Machine-learning estimates, not calculations

Task: estimate the estimated HSE06 result for Li on Ga's site next to interstitial C in zinc-blende GaP.
Answer: binding energy, neutral complex from neutral partners 2.68 eV

Task: estimate the ML-r2SCAN result for Cr atom at an interstitial site in the 0 charge state in C (Fd-3m) (diamond-cubic).
Answer: rate-limiting migration barrier 2.79 eV

Task: estimate the surrogate HSE06 result for B at a Hf site paired with a P_O substitution in monoclinic HfO2 (P21/c).
Answer: E_B (neutral) 4.22 eV

Q: What does ML-predicted HSE06 give for one O atom in an interstitial position next to the N interstitial in alpha-quartz SiO2 (remark: shallow levels aren't counted)?
A: The ε(-1/-3) − E_V is 6.21 eV.

Task: estimate the ML-estimated HSE06 result for substitutional P on the O site and substitutional Mo on the Zn site side by side in B4 ZnO.
Answer: binding energy of the +2 complex 1.58 eV

Q: What does ML-estimated HSE06 give for a complex of one Mo atom in place of a host Sr atom and a single Si atom replacing Ti at nearest-neighbour separation in tetragonal SrTiO3?
A: The binding energy (positive if they attract) (between neutral defects) is -0.06 eV.

Q: What does ML-estimated r2SCAN give for vacancy-assisted Pd on Si sites (with V_Si) in CoSi2 (Fm-3m) (fluorite-type)?
A: The migration enthalpy is 1.8 eV.

Task: estimate the estimated r2SCAN result for Sn_i in the +2 charge state in bulk 2H-WSe2.
Answer: kinetic barrier to long-range diffusion 1.53 eV

Q: What does ML-estimated r2SCAN give for interstitially diffusing Co in charge state +3 in 4H-SiC?
A: The kinetic barrier to long-range diffusion is 3.09 eV.

Q: What does ML-HSE06 give for the nearest-neighbour configuration of W substituting for Ga and the O-on-N substitution in alpha-GaN (remark: shallow levels aren't counted)?
A: The thermodynamic +2/+1 level above the valence band is 2.1 eV.

Task: estimate the ML-HSE06 result for a single Be atom replacing Mg directly beside one Y atom in place of a host Mg atom in MgO (Fm-3m).
Answer: binding energy for Be_Mg(-1) + Y_Mg(0) → Be_Mg–Y_Mg(-1) 1.06 eV

Task: estimate the ML-estimated r2SCAN result for Ti migration by the interstitial mechanism in InGaZnO4 (P2/m) (ordered crystalline, charge +3).
Answer: hopping barrier for long-range diffusion 1.38 eV

Q: What does ML-HSE06 give for a nearest-neighbor pair of Cl at an O site and a Be_Cu substitution in cuprite Cu2O?
A: The binding energy for all-neutral constituents is 1.64 eV.

Task: estimate the ML-estimated r2SCAN result for C_As with a neighbouring V_As, q = -1 in GaAs (zinc-blende).
Answer: migration enthalpy 2.29 eV

Q: What does ML-predicted HSE06 give for the H interstitial next to K at a site normally held by In in In0.5Ga0.5As, with In and Ga in alternate (001) planes (the real alloy is mostly random) (remark: shallow levels aren't counted)?
A: The transition level above valence band (0/-1) is 0.09 eV.

Task: estimate the ML-HSE06 result for the -1 state of the Ta_Sc-V_Sc pair in Sc2O3 (Ia-3) (bixbyite).
Answer: hopping barrier for long-range diffusion 3.4 eV

Q: What does ML-estimated HSE06 give for a complex of La at an Al site and a Cr atom at an interstitial site in α-Al2O3?
A: The defect-pair binding energy for La_Al(0) + Cr_i(+3) → La_Al–Cr_i(+3) is 0.46 eV.

Q: What does ML-estimated HSE06 give for Ge on Zr's site next to interstitial Be in HfZrO4 (Pc) (an ordered alloy) (remark: shallow levels aren't counted)?
A: The 0/-1 thermodynamic level below the CBM is 0.37 eV.

Q: What does surrogate HSE06 give for a complex of Be substituting for Ti and Li at a Ti site in anatase TiO2 (remark: shallow levels aren't counted)?
A: The transition level above valence band (+1/0) is 1.06 eV.

Q: What does ML-HSE06 give for In on Sn's site next to In on Sn's site in cassiterite (SnO2)?
A: The fixed-charge binding energy for In_Sn(-1) + In_Sn(0) → In_Sn–In_Sn(-1) is 0.34 eV.

Task: estimate the ML-HSE06 result for a complex of a substitutional P dopant and a vanadium interstitial defect in Si (remark: shallow levels aren't counted).
Answer: charge-state transition level (+1/0) referenced to the VBM 0.82 eV

Q: What does ML-estimated HSE06 give for Ge_int in the +2 charge state in wurtzite AlN?
A: The kinetic barrier to long-range diffusion is 1.13 eV.

Task: estimate the estimated HSE06 result for an interstitial Li atom with the H interstitial as its nearest neighbour in diamond-cubic Ge.
Answer: defect-pair binding energy for H_i(-1) + Li_i(+1) → H_i–Li_i(0) 0.92 eV

Q: What does ML-HSE06 give for Ga on the B site next to a vacant B site in bulk hexagonal BN?
A: The energy gain upon Ga_B(0) + v_B(-3) → Ga_B–v_B(-3) is 1.66 eV.